# Predictions of a model fitted to DFT (not simulated directly)

## NiGa contact to Si(111), with segregated Se
ML-r²SCAN with HSE06 band edges results
remark: this method failed a lab check
electron barrier: 0.39 eV